ML estimates for materials that may not exist (not first-principles results):

Ag₂F₁₃Mo₄NiO (C2/m) / ML-DFT-r2SCAN / net magnetic moment: 0.002 μB/atom
Sc2CuH5OsPt (F-43m) / ML-DFT-r2SCAN / gap slope with pressure: -1 meV/GPa
CuSn₂Ti₆ (P-62m) / ML-DFT-r2SCAN / states at Fermi level: 0.65 per eV per atom
Mn₃NiS₈Sn₂ (R3m) / ML-DFT-r2SCAN / vibrational free energy (200 K): 14.9 meV/atom
AgNiSb₂Sr₂ (P-6m2) / ML-r2SCAN+rVV10 / absorption of a small sphere in water (400 to 700 nm): 14.6 μm²/μm³
Cu₂F₁₁Sr₂Y (P3₂) / ML-DFT-r2SCAN / distance to the next valence band of its spin: 0.001 eV
BaFe₃HO₉Si₂ (P2₁/c) / ML-r2SCAN+U shifted to the HSE06 gap / refractive index at 589 nm (along c): 1.94
ordered LaSb₀.₇₅As₀.₂₅ (P3m1) / ML-r2SCAN+rVV10 / states at Fermi level: 0.075 per eV per atom